Crystal; Space group; Case; Method; Remark; Result
Zn₀.₁₈₇₅Cd₀.₈₁₂₅S₀.₉₃₇₅Se₀.₀₆₂₅/InₓGa₁₋ₓSb (x = 0.0625) interface, strained to InP (001); -; -; ML-HSE06+SOC; this method failed a lab check; barrier height for holes going from the first layer to the second layer -2.1 eV
L21 Co₂HfAl; -; Hf–Al exchange defect, charge: 0; ML-DFT (r2SCAN); -; formation energy of a pair of neighbouring anti-site defects 2.0 eV
HgBeSe2; Pmc21; Be migration by the vacancy mechanism, charge: 2, path: the easiest; ML-HSE06 on a learned potential's paths; -; E_mig 1.2 eV
HfSe₂ monolayer on a CoSi₂ (110) electrode; -; -; ML-r²SCAN+rVV10 with HSE06 band edges; this method failed a lab check; Schottky barrier Φn 0.3 eV